Please note that all values here are machine-learned estimates of the indicated method's results, not actual calculations or measurements. Some random noise has been added.

Within estimated r2SCAN, the dopant segregation energy for one Pt atom in an interstitial position at the buried interface of W5Si3-covered Si(111) (remark: an idealized interface) comes to -2.4 eV.
The estimated r2SCAN data give the dopant segregation energy (positive if the dopant prefers the semiconductor interior to every interface site) for the H interstitial at the interface of Er on Si(111) (remark: an idealized interface) as -2.2 eV.
Q: What is the estimated HSE06 total complex binding energy (summed formation energies of the neutral constituents minus that of the neutral cluster) for a vacancy decorated with two N and two C on adjacent substitutional sites in germanium? A: 4.2 eV.
For the pairing energy (isolated neutral defects minus neutral pair, positive if bound) for a defect pair in zinc-blende GaAs with W at an interstitial site next to one Pd atom in place of a host Ga atom, the estimated HSE06 value is about 1.38 eV.
Our estimated r2SCAN+rVV10 estimate of the work of separation after relaxation for the Re(0001)/rock salt-type MgO(110) interface after the addition of 5.7 F atoms per square nanometre (remark: this method failed a lab check: a work of adhesion's change between two substrates) is 2.0 J/m².
Next is the nearest-neighbour configuration of a single Sn atom replacing Ga and substitutional S on the O site in β-Ga2O3, where estimated HSE06 puts the pair stabilization energy (energy saved by combining two neutral defects into a neutral complex) at -0.50 eV.
The estimated HSE06 functional places the neutral-pair binding energy for one Pd atom in place of a host Ge atom with a single Sn atom replacing Si as its nearest neighbour in SiGe (F-43m) at about 0.3 eV.
